Estimates, from a fitted model

# ML-estimated bandgap [electron-volts]; ML-estimated enthalpy of formation from the elements [eV per atom]; ML-estimated volume per atom [Å³]; ML-estimated melting point [kelvins]
Ca0.08Ba1.92TaN3 | 2.19, -1.3, 19.49, 1700
Ba2AuN | 0.77, -0.66, 27.8, 1200
Zn3AlAs3 [Pnma] | 1.23, -0.37, 20.4, 1300
CsSrPS4 [Pnma] | 3.90, -1.4, 28.1, 1200
AsSe0.94Te0.06I | 1.68, -0.14, 30.3, 590
Cs0.6Rb0.4SnI3 | 1.39, -1.0, 44.2, 670
Y3S6Sc | 2.15, -2.3, 22.6, 1800
LaTlS2 | 2.46, -1.7, 28.5, 1500
Cu2Ag2SnS4 | 1.22, -0.32, 20.4, 1000
HNi(BO2)3 | 4.40, -2.2, 7.94, 1300
Mg(YS2)2 | 3.31, -2.2, 24.2, 1800
GeIn2S3 | 1.59, -0.56, 23.0, 970
OsSeCl2 | 0.98, -0.50, 22.1, 720
Cu2Hg0.63Cd0.37SnS4 | 1.00, -0.43, 21.2, 1100
MnCd3.6Hg0.4Te5 | 1.50, -0.47, 32.7, 1100
Ag2SrSiSe4 | 1.60, -0.9, 24.7, 1200
Cu0.18ZrS0.3Se1.7 | 0.67, -1.4, 23.1, 1600
Sm8Se3S9 [P-1] | 2.39, -2.3, 24.1, 1900
Rb0.4K0.6SbTe2 | 0.65, -0.55, 36.8, 850
Ca5P2.9As0.1O12F | 7.47, -3.3, 12.49, 1900
V0.25Cl0.75BiSe2O8 | 2.87, -1.0, 15.29, 770
GdCo2BiSe6 | 0.63, -0.76, 22.6, 1200
GeAs0.95P0.05 | 0.89, -0.09, 22.7, 850
CdIn4SAs4 [R3m] | 0.58, -0.37, 27.4, 1200
CaNd2C3O10 [Pnnm] | 5.91, -2.7, 12.16, 1400
Tl2CoSnSe4 | 1.05, -0.42, 26.6, 950
Eu2MoO6 | 3.16, -3.0, 13.20, 1800
SrHgGeS4 | 3.01, -1.0, 24.6, 1200
ScRbTe2 | 1.70, -1.4, 33.6, 1400
MgO0.9Ni0.1 [F-43m] | 5.30, -2.8, 9.79, 2400
LaNaTe2 | 2.33, -1.6, 34.3, 1400
Zn6As7 | 0.92, -0.20, 19.87, 1000